NaNbF6 in R-3, no. 148, (10-11) surface, from the bulk band edges; ML-DFT-r2SCAN; ionization energy 10.6 eV
MgZn4O5 in Imm2, no. 44, (0 1 0) surface, from the bulk band edges; ML-DFT-r2SCAN; ionization energy 6.2 eV
TeTi2O6 in P-1, (001) surface, from the bulk band edges; ML-DFT-HSE06; ionization energy 6.6 eV
ZrTiS2O2 in P3m1, no. 156, (11-20) surface, from the bulk band edges; ML-DFT-r2SCAN; ionization energy 5.9 eV
Gd2O2BrCl in P4mm, no. 99, (0 0 1) surface, from the bulk band edges; ML-DFT-HSE06; ionization energy 8.1 eV
ZnCo6Cu2SnS12 in I-42m, (001) surface, from the bulk band edges; ML-DFT-HSE06; ionization energy 6.0 eV
RaTiO3 in R3m, (21-31) surface, from the bulk band edges; ML-DFT-r2SCAN; ionization energy 5.5 eV
Fr4NpF10 in I4/m, (110) surface, from the bulk band edges; ML-DFT-HSE06; ionization energy 7.2 eV
RbBa2PaO5 in Immm, no. 71, (0 1 0) surface, from the bulk band edges; ML-DFT-r2SCAN; ionization energy 3.7 eV
SiFe2InSe4 in I-42m, no. 121, (0 0 1) surface, from the bulk band edges; ML-DFT-HSE06; ionization energy 5.7 eV
Ce6Si4S17 in P-1, no. 2, (0 0 1) surface, from the bulk band edges; ML-DFT-HSE06; ionization energy 6.3 eV
Mg3HgSe4 in P-43m, no. 215, (1 0 0) surface, from the bulk band edges; ML-DFT-r2SCAN; ionization energy 6.5 eV
KMnSe4 in Pnma, no. 62, (1 2 1) surface, from the bulk band edges; ML-DFT-r2SCAN; ionization energy 5.1 eV
Cs3BeSiS7 in P63, (11-20) surface, from the bulk band edges; ML-DFT-HSE06; ionization energy 4.4 eV
LiBeAs in P6_3mc, no. 186, (10-10) surface, from the bulk band edges; ML-DFT-r2SCAN; ionization energy 2.9 eV
Sr3GeO5 in I4/mcm, no. 140, (1 0 1) surface, from the bulk band edges; ML-DFT-HSE06; ionization energy 5.6 eV